ML estimates for known or invented materials.

compound & symmetry & case & functional & tensile surface stress τ averaged over in-plane directions [N/m] \\
\hline
Po2FeB10 & Pbam & (010) surface & ML-DFT-r2SCAN & 0.9 \\
ZrFe4Si2 & Pnnm & (031) surface & ML-DFT-r2SCAN & 1.3 \\
Pt4Li3 & I4/mmm & (1 0 1) surface plane & ML-DFT-r2SCAN & 1.6 \\
LaNiY4 & Cmcm & (0 1 0) surface plane & ML-DFT-r2SCAN & 0.6 \\
NaTbTe2S6 & P-1 & (-1 1 2) surface plane & ML-DFT-r2SCAN & 0.2 \\
Mg6Ir2O9 & P-31m & (0001) surface plane & ML-DFT-r2SCAN & -0.4 \\
Rb2KLa(BO3)2 & P21/c & (1 0 -2) surface plane & ML-DFT-r2SCAN & 0.1 \\
YVFe10Co & Imm2 & (0 1 0) surface plane & ML-DFT-r2SCAN & 1.3 \\
GdBe4As3SeS2 & Cc & (1 0 1) surface plane & ML-r2SCAN+rVV10 & 0.6 \\
SrCO3 (strontium carbonate) & Pnma & (1 0 0) surface plane & ML-DFT-r2SCAN & 0.3 \\
Sc3MnNi8 & R3m & (0001) surface plane & ML-DFT-r2SCAN & 2.1 \\
AlGaIr & P-6m2 & (0001) surface plane & ML-DFT-r2SCAN & 1.1 \\
ErTiSn & P4/nmm & (1 0 1) surface plane & ML-DFT-r2SCAN & 0.7 \\
LaPd2Ga & P63/mmc & (10-12) surface plane & ML-DFT-r2SCAN & 0.8 \\
PdCrS2 & P63/mmc & (0001) surface plane & ML-r2SCAN+rVV10 & 0.6 \\
Rb3Al(OH)6 & R-3c & (11-23) surface plane & ML-r2SCAN+U & 0.2 \\